Machine-learning estimates, not calculations

TmTl(111) (Pm-3m) on PtGe2(101) (Pnnm) | ML-predicted r²SCAN+rVV10 | work of separation W_sep 2.5 J m⁻²
WB(112) (I41/amd) on TiTc(100) (Pm-3m) | ML-predicted r²SCAN+rVV10 | work of separation W_sep 5.88 J m⁻²
Y2BiO2(101) (I4/mmm) on Ir4Si5(001) (P21/m) | ML-predicted r²SCAN+rVV10 | work of separation W_sep 1.67 J m⁻²
Ta5N6(0001) (P63/mcm) on Co2FeAl(111) (Fm-3m) | ML-predicted r²SCAN+rVV10 | work of separation W_sep 2.68 J m⁻²
Pm-3m KMgH3(100) on Fm-3m CaF2(110) | ML-predicted r²SCAN+rVV10 | work of separation W_sep 0.56 J m⁻²
AuSn(10-11) (P63/mmc) on SrNb4O6(001) (P4/mmm) | ML-predicted r²SCAN+rVV10 | work of separation W_sep 1.21 J m⁻²
Fd-3m Y2Ti2O7(100) on P41212 SiO2(001) | ML-predicted r²SCAN+rVV10 | work of separation W_sep 2.36 J m⁻²
F-43m GaSb(100) on Fm-3m PbS(110) | ML-predicted r²SCAN+rVV10 | work of separation W_sep 0.8 J m⁻²
YCu5(10-10) (P6/mmm) on Li2Se(111) (Fm-3m) | ML-predicted r²SCAN+rVV10 (remark: this method failed a lab check: work of separation) | work of separation W_sep 0.78 J m⁻²
R-3m LiPb(01-12) on I23 Bi12SiO20(110) | ML-predicted r²SCAN+rVV10 (remark: this method failed a lab check: work of separation) | work of separation W_sep 1.01 J m⁻²
film of TiAl(101) on YB-ended YB2(11−21) | ML-predicted r²SCAN+rVV10 (remark: this method has passed no lab check, and failed one on pairs that react) | work of separation W_sep 3.25 J m⁻²
Sr2Ru3O10(10-1) (C2/m) on LaTaO4(001) (P21/c) | ML-predicted r²SCAN+rVV10 (remark: this method failed a lab check: work of separation) | work of separation W_sep 1.36 J m⁻²
MnPt(110) (P4/mmm) on CaMg2Bi2(0001) (P-3m1) | ML-predicted r²SCAN+rVV10 (remark: this method failed a lab check: work of separation) | work of separation W_sep 1.76 J m⁻²
Na2HgO2(001) (I4/mmm) on GaN(10-10) (P63mc) | ML-predicted r²SCAN+rVV10 | work of separation W_sep 0.88 J m⁻²
Nb6C5(11-1) (C2/m) on RbNdO2(0001) (R-3m) | ML-predicted r²SCAN+rVV10 (remark: this method failed a lab check: work of separation) | work of separation W_sep 0.65 J m⁻²
Fm-3m Co2MnSi(110) on P63/mmc Ru(10-11) | ML-predicted r²SCAN+rVV10 | work of separation W_sep 4.86 J m⁻²
LaMg(100) (Pm-3m) on MgB9N(0001) (R-3m) | ML-predicted r²SCAN+rVV10 (remark: this method failed a lab check: work of separation) | work of separation W_sep 2.02 J m⁻²
P4/nmm BiOCl(001) on P-3m1 La2O2S(01-11) | ML-predicted r²SCAN+rVV10 | work of separation W_sep 0.44 J m⁻²
Cr3C(010) (Pnma) on Ti2AlC(0001) (P63/mmc) | ML-predicted r²SCAN+rVV10 | work of separation W_sep 5.45 J m⁻²
film of Ta(110) on TiC(001) | ML-predicted r²SCAN+rVV10 (remark: this method has passed no lab check, and failed one on pairs that react) | work of separation W_sep 4.17 J m⁻²
Ge(110) (Fd-3m) on NaN3(11-20) (R-3m) | ML-predicted r²SCAN+rVV10 | work of separation W_sep 0.48 J m⁻²
SrMg(110) (Pm-3m) on Sc2S3(001) (Fddd) | ML-predicted r²SCAN+rVV10 (remark: this method failed a lab check: work of separation) | work of separation W_sep 1.22 J m⁻²
Be(0001) (P63/mmc) on Ga(001) (Cmce) | ML-predicted r²SCAN+rVV10 | work of separation W_sep 1.87 J m⁻²
Fm-3m Cu(110) on P-6m2 ZrTe(10-10) | ML-predicted r²SCAN+rVV10 | work of separation W_sep 1.26 J m⁻²
NdSe(100) (Fm-3m) on PtTe2(0001) (P-3m1) | ML-predicted r²SCAN+rVV10 | work of separation W_sep 0.92 J m⁻²
TaN(100) (Fm-3m) on MoC(10-10) (P-6m2) | ML-predicted r²SCAN+rVV10 | work of separation W_sep 4.55 J m⁻²
Ir4Si5(001) (P21/m) on Mo3Ge(111) (Pm-3n) | ML-predicted r²SCAN+rVV10 | work of separation W_sep 4.46 J m⁻²
LiCl(100) (Fm-3m) on BaS(100) (Fm-3m) | ML-predicted r²SCAN+rVV10 | work of separation W_sep 0.35 J m⁻²
Fe3Al2Si4(010) (Cmcm) on Nb3Pt(110) (Pm-3n) | ML-predicted r²SCAN+rVV10 | work of separation W_sep 4.26 J m⁻²
TaB2(10-12) (P6/mmm) on RbLuO2(10-14) (R-3m) | ML-predicted r²SCAN+rVV10 (remark: this method failed a lab check: work of separation) | work of separation W_sep 1.19 J m⁻²
NbSb2(20-1) (C2/m) on SrHg(111) (Pm-3m) | ML-predicted r²SCAN+rVV10 | work of separation W_sep 1.42 J m⁻²
Fe3O4(110) (Fd-3m) on LaYO3(100) (Pnma) | ML-predicted r²SCAN+rVV10 (remark: this method failed a lab check: work of separation) | work of separation W_sep 1.75 J m⁻²